Properties predicted by machine learning for materials that may not exist (not simulated directly)

La0.5Bi0.5Al0.75Sc0.25O3/LaAl0.5Sc0.5O3 interface, pseudomorphic on BiInO3(001) | an ML model of a dielectric-dependent hybrid with spin–orbit coupling (remark: this method failed a lab check) | ΔEc (second layer relative to the first layer) 1.78 eV
β-Al1.25Ga0.75O3/β-Al0.5In0.25Ga1.25O3 interface, pseudomorphic on β-AlGaO3(001) | an ML model of a dielectric-dependent hybrid with spin–orbit coupling (remark: this method failed a lab check) | ΔEc (second layer relative to the first layer) -1.05 eV
β-Al0.5In0.25Ga1.25O3/β-Al1.5Ga0.5O3 interface, pseudomorphic on β-Al0.25Ga1.75O3(001) | an ML model of a dielectric-dependent hybrid with spin–orbit coupling (remark: this method failed a lab check) | ΔEc (second layer relative to the first layer) 1.11 eV
lanthanum scandate/PbZr0.75Hf0.25O3 interface, pseudomorphic on La0.5Y0.5Al0.5Lu0.5O3(001) | an ML model of a dielectric-dependent hybrid with spin–orbit coupling (remark: this method failed a lab check) | ΔEc (second layer relative to the first layer) -2.41 eV
Ba0.5Ca0.5HfO3/potassium tantalate interface, pseudomorphic on PrScO3(001) | an ML model of a dielectric-dependent hybrid with spin–orbit coupling (remark: this method failed a lab check) | ΔEc (second layer relative to the first layer) -2.02 eV
strontium titanate/silver niobate interface, pseudomorphic on La0.5Y0.5AlO3(001) | an ML model of a dielectric-dependent hybrid with spin–orbit coupling (remark: this method failed a lab check) | ΔEc (second layer relative to the first layer) -0.68 eV
β-Al0.25In0.25Ga1.5O3/β-In0.5Ga1.5O3 interface, pseudomorphic on β-Al0.75In0.5Ga0.75O3(−201) | an ML model of a dielectric-dependent hybrid with spin–orbit coupling (remark: this method failed a lab check) | ΔEc (second layer relative to the first layer) -0.19 eV
Sr0.5Pb0.5Zr0.5Sn0.5O3/strontium zirconate interface, pseudomorphic on BaHf0.25Ti0.75O3(001) | an ML model of a dielectric-dependent hybrid with spin–orbit coupling (remark: this method failed a lab check) | ΔEc (second layer relative to the first layer) 0.61 eV
Ba0.5Ca0.5Hf0.25Sn0.75O3/barium titanate interface, pseudomorphic on SrZrO3(001) | an ML model of a dielectric-dependent hybrid with spin–orbit coupling (remark: this method failed a lab check) | ΔEc (second layer relative to the first layer) -0.87 eV
AgTaTe3/lead titanate interface, pseudomorphic on Ba0.5Ca0.5ZrO3(001) | an ML model of a dielectric-dependent hybrid with spin–orbit coupling (remark: this method failed a lab check) | ΔEc (second layer relative to the first layer) -0.24 eV
β-AlGaO3/β-Al0.75In0.25GaO3 interface, pseudomorphic on β-Al0.75In0.25GaO3(010) | an ML model of a dielectric-dependent hybrid with spin–orbit coupling (remark: this method failed a lab check) | ΔEc (second layer relative to the first layer) -0.57 eV
β-Al0.5In0.25Ga1.25O3/β-Al1.5Ga0.5O3 interface, pseudomorphic on β-Al0.25Ga1.75O3(010) | an ML model of a dielectric-dependent hybrid with spin–orbit coupling (remark: this method failed a lab check) | ΔEc (second layer relative to the first layer) 1.28 eV